Estimated by a model fitted to DFT

Heusler Co2FeSi(110)/tetragonal CuAlS2(101) stack; ML-r²SCAN+rVV10 (remark: this method failed a lab check: work of separation); work of separation 1.7 J/m²
P4132 Ta3Al2C(100) on Pnma BaBr2(100); ML-r²SCAN+rVV10 (remark: this method failed a lab check: work of separation); work of separation 0.88 J/m²
P63/mmc Hf(10-11) on F-43m GaAs(110); ML-r²SCAN+rVV10 (remark: this method failed a lab check: work of separation); work of separation 2.61 J/m²
corundum-type Mg4Nb2O9(0001)/cubic InAs(111)A stack; ML-r²SCAN+rVV10; work of separation 0.8 J/m²
hexagonal TiB2(0001)/hexagonal Ti2AlC(0001) stack; ML-r²SCAN+rVV10; work of separation 8.42 J/m²
orthorhombic BaAg2(011)/hexagonal Ti(0001) stack; ML-r²SCAN+rVV10; work of separation 1.99 J/m²
AlB2-type YSi2(11-20)/tetragonal NbAs(001) stack; ML-r²SCAN+rVV10; work of separation 3.38 J/m²
hexagonal Hf(0001)/orthorhombic Zr3AlN(010) stack; ML-r²SCAN+rVV10; work of separation 3.59 J/m²
fcc Au(111)/cubic YZn(110) stack; ML-r²SCAN+rVV10; work of separation 2.97 J/m²
cuprite Cu2O(110)/hexagonal Na3P(0001) stack; ML-r²SCAN+rVV10; work of separation 2.1 J/m²
film of Zn(0001) on Mo-terminated MoB2(0001); ML-r²SCAN+rVV10 (remark: this method has passed no lab check, and failed one on pairs that react); work of separation 3.31 J/m²
bcc Nb(110)/tetragonal PdSe(100) stack; ML-r²SCAN+rVV10 (remark: this method failed a lab check: work of separation); work of separation 3.79 J/m²
hexagonal NbAu2(10-10)/orthorhombic Cu2SnTe3(101) stack; ML-r²SCAN+rVV10; work of separation 2.67 J/m²
P63/mmc NiSb(10-11) on Fm-3m TaN(100); ML-r²SCAN+rVV10; work of separation 2.28 J/m²
orthorhombic InVO4(010)/hexagonal ZnO(0001)A stack; ML-r²SCAN+rVV10; work of separation 1.78 J/m²
L10 NbIr(101)/hexagonal ScTe(10-10) stack; ML-r²SCAN+rVV10; work of separation 1.71 J/m²
monoclinic ZrSe3(001)/cubic CsPbF3(100) stack; ML-r²SCAN+rVV10; work of separation 0.26 J/m²
hexagonal Hf(10-10)/wurtzite-stannite Cu2MgSiSe4(110) stack; ML-r²SCAN+rVV10 (remark: this method failed a lab check: work of separation); work of separation 2.29 J/m²
film of CuZn(110) on PbF2(110); ML-r²SCAN+rVV10 (remark: this method failed a lab check: a work of adhesion's change between two substrates); work of separation 0.46 J/m²
tetragonal Y2BiO2(103)/tetragonal TaMoN(001) stack; ML-r²SCAN+rVV10; work of separation 1.37 J/m²
tetragonal Pd4S(110)/cubic Ba3SnO(100) stack; ML-r²SCAN+rVV10; work of separation 2.66 J/m²
Fm-3m Pt(111) on Fm-3m LaBi(100); ML-r²SCAN+rVV10; work of separation 2.63 J/m²
anti-ThCr2Si2-type Gd2BiO2(101)/cubic NiAl(110) stack; ML-r²SCAN+rVV10; work of separation 1.21 J/m²
ferroelectric orthorhombic ZrO2(110)/tetragonal InGaAs2(100) [zincblende (110)] stack; ML-r²SCAN+rVV10; work of separation 0.78 J/m²
pyrochlore Lu2Sn2O7(110)/ferroelectric orthorhombic HfO2(110) stack; ML-r²SCAN+rVV10; work of separation 2.18 J/m²
P4/mbm V3B2(201) on Fm-3m Li2S(110); ML-r²SCAN+rVV10 (remark: this method failed a lab check: work of separation); work of separation 1.62 J/m²
film of Zr(0001) on Sc2Si2O7(110); ML-r²SCAN+rVV10 (remark: this method failed a lab check: a work of adhesion's change between two substrates); work of separation 1.62 J/m²
film of V(110) on Li3PO4(110); ML-r²SCAN+rVV10 (remark: this method failed a lab check: a work of adhesion's change between two substrates); work of separation 0.8 J/m²
film of TiAl(101) on CaWO4(112); ML-r²SCAN+rVV10 (remark: this method failed a lab check: a work of adhesion's change between two substrates); work of separation 1.46 J/m²
tetragonal Hf3Te2(001)/cubic K2Pt(110) stack; ML-r²SCAN+rVV10 (remark: this method failed a lab check: work of separation); work of separation 0.54 J/m²
hexagonal AuSn(0001)/tetragonal TiGa3(001) stack; ML-r²SCAN+rVV10; work of separation 2.56 J/m²
film of Ti(0001) on MgWO4(−111); ML-r²SCAN+rVV10 (remark: this method failed a lab check: a work of adhesion's change between two substrates); work of separation 3.53 J/m²